{"formula": "Sb(0001) on YF3(001) (β-YF3 structure)", "xc": "ML-r2SCAN+rVV10", "remark": "this method failed a lab check", "work of separation (WoS) [J/m²]": 0.3}
{"formula": "triclinic FeY₇Ge₂H₆O₁₉", "sg": "P-1", "xc": "ML-r2SCAN", "effective mass of holes [m_0]": 13}
{"formula": "C2H6N2O", "sg": "P-1", "xc": "ML-HSE06", "estimated electronic band gap [eV]": 6.1}
{"formula": "orthorhombic GaNi₂Se₄", "sg": "Pmma", "xc": "ML-r2SCAN", "bulk modulus K [GPa]": 58}
{"formula": "CuGe2PSe2", "sg": "Cmc21", "xc": "ML-r2SCAN", "effective mass of holes [m_0]": 0.6}
{"formula": "interface between TaCr₂ and Si(100), with S segregated at the interface", "xc": "ML-r2SCAN", "interface energy E_int [J/m²]": 0.7}
{"formula": "Zn₀.₇₅Hg₀.₂₅Te/Mg₀.₄₃₇₅Cd₀.₅₆₂₅Se heterojunction, pseudomorphic on GaSb(001)", "xc": "ML-HSE06 + spin-orbit coupling", "remark": "this method failed a lab check", "VBM of Hg₀.₂₅Zn₀.₇₅Te relative to Cd₀.₅₆₂₅Mg₀.₄₃₇₅Se [eV]": 1.3}
{"formula": "orthorhombic MoCo₇NbTi₆Sc₂", "sg": "Cmmm", "xc": "ML-r2SCAN", "estimated electronic band gap [eV]": 0.0}
{"formula": "monoclinic PbNaB₅O₉", "sg": "P2₁/c", "case": "Cᵢ, optimal growth conditions for forming the defect", "xc": "ML-r2SCAN with HSE06 band edges", "remark": "further charges may be stable", "E_form (E_F at midgap) [eV]": 4.4}
{"formula": "Ni2Cu2Zn", "sg": "C2/m", "xc": "ML-r2SCAN", "bulk modulus K [GPa]": 176}
{"formula": "monoclinic platinous nitrate (Pt(NO₃)₂)", "sg": "P2₁/c", "case": "platinum vacancy (V_{Pt}) diffusion, ion charge: 2, path: the easiest", "xc": "ML-HSE06 on a learned potential's paths", "migration energy ΔE_m [eV]": 1.8}
{"formula": "monoclinic CuCaK₄Cl₃F₆", "sg": "Pc", "xc": "ML-r2SCAN+rVV10", "effective mass of holes [m_0]": 10}
{"formula": "tetragonal V₄Ti₄N₇", "sg": "I4/mmm", "case": "(112) surface plane", "xc": "ML-r2SCAN", "surface energy σ [J/m²]": 2.0}
{"formula": "tetragonal lutetium orthoniobate (LuNbO₄)", "sg": "I4₁/amd", "xc": "ML-r2SCAN", "static dielectric constant κ": 13}
{"formula": "a-S₁₁Se₆₇Zn₂₂", "xc": "ML-r2SCAN+rVV10", "remark": "a learned potential made the glass", "dens. [g/cc]": 4.2}
{"formula": "amorphous La40Ti35Ta25 oxide", "xc": "ML-r2SCAN+rVV10", "remark": "a learned potential made the glass", "tensile modulus [GPa]": 93}